Surrogate-model predictions

ML-HSE06 run on monoclinic HfO2 (P21/c), Zr-on-Hf substitution immediately neighbouring B on the Hf sublattice (remark: shallow levels aren't counted) finished: depth of the 0/-1 level below the CBM = 4.72 eV
estimated HSE run on diamond cubic Si (Fd-3m), substitutional Se impurity adjacent to a vanadium interstitial (remark: shallow levels aren't counted) finished: (1+/0) thermodynamic transition level below the conduction band edge = 0.17 eV
ML-estimated HSE06 run on wurtzite GaN (P63mc), vacancy of N next to interstitial Ni (remark: shallow levels aren't counted) finished: transition level below conduction band (+2/+1) = 2.03 eV